ML-r2SCAN+rVV10 gives InOF (100) (Fddd) on top of InSiTe3 (0001) (P-31m) (remark: this method failed a lab check) a work of separation of 0.33 J/m². ML-r2SCAN+rVV10 predicts that CdS (10-10) (P63mc) on top of Re (10-11) (P63/mmc) (remark: this method failed a lab check) has a work of separation of 2.38 J/m². ML-r2SCAN+rVV10 predicts that Sm (0001) (P63/mmc) on top of Ti3SiC2 (10-12) (P63/mmc) (remark: this method failed a lab check) has a work of separation of 2.96 J/m². ML-r2SCAN+rVV10 predicts that Y2C3 (110) (I-43d) on top of ZnSnP2 (110) (I-42d) (remark: this method failed a lab check) has a work of separation of 2.15 J/m².